Machine-learning estimates for known or invented materials (not first-principles results)

YCuAl4Ge2 in R-3m
functional: ML-DFT (r2SCAN)
transverse acoustic velocity: 3.7 km/s

rhombohedral Ta4V7O8 in R-3m, #166
functional: ML-DFT (r2SCAN)
transverse acoustic velocity: 3.6 km/s

Sc4MgRhCu2 in R-3m
functional: ML-DFT (r2SCAN)
transverse acoustic velocity: 2.6 km/s

cubic Ti6Co16Ge7 in Fm-3m, #225
functional: ML-DFT (r2SCAN)
transverse acoustic velocity: 3.5 km/s

YbCuSi in P-62m
functional: ML-DFT (r2SCAN)
transverse acoustic velocity: 2.4 km/s

monoclinic CuNi4Ge4PtRh2 in Pm, #6
functional: ML-DFT (r2SCAN)
transverse acoustic velocity: 2.4 km/s

tetragonal SrMnRhCa2 in I-4m2, #119
functional: ML-DFT (r2SCAN)
transverse acoustic velocity: 2.1 km/s

monoclinic NiZn2AsI6 in C2/c, #15
functional: ML-DFT (r2SCAN)
transverse acoustic velocity: 1.3 km/s